Machine-learning estimates, not calculations

| Formula | Method | Remark | Ideal work of separation (W<sub>sep</sub>) [J m⁻²] |
|---|---|---|---|
| Cs<sub>2</sub>HgO<sub>2</sub> (101) [I4/mmm]/MgH<sub>2</sub> (100) [P4<sub>2</sub>/mnm] interface | ML-r2SCAN+rVV10 | - | 0.21 |
| CrB<sub>4</sub> (100) [Pnnm]/Ni<sub>3</sub>Si (100) [Pm-3m] interface | ML-r2SCAN+rVV10 | - | 5.59 |
| YSi<sub>2</sub> (11-20) [P6/mmm]/KCl (110) [Fm-3m] interface | ML-r2SCAN+rVV10 | this method failed a lab check: work of separation | 0.32 |